Machine-learning estimates for possibly hypothetical materials

Task: estimate the ML-r2SCAN with HSE06 band edges result for interstitial H in Zn2SnSiAs4 [I-4] (in the growth that favours it most) (remark: further charges may be stable).
Answer: formation energy ΔE_f with the Fermi level at the center of the bandgap 1.8 eV

Q: What does ML-r2SCAN+rVV10 with HSE06 band edges give for an oxygen-for-sulfur substitution (OS) in hexagonal Rb2 S2 [P-62m] (in the growth that favours it most) (remark: further charges may be stable)?
A: The formation energy ΔE_f with the Fermi level at the center of the bandgap is 1.4 eV.

Task: estimate the ML-r2SCAN with HSE06 band edges result for a vacant aluminum site (VAl) in tetragonal Al1 Cu1 Sb4 Zn2 [I-42m] (in the growth that favours it most) (remark: further charges may be stable).
Answer: formation energy ΔE_f with the Fermi level at the center of the bandgap 1.4 eV

Q: What does ML-r2SCAN with HSE06 band edges give for zinc on the vanadium site (Zn_V) in monoclinic O6 V2 Zn1 [C2/m] (in the growth that favours it most) (remark: further charges may be stable)?
A: The formation energy ΔE_f with the Fermi level at the center of the bandgap is 4.4 eV.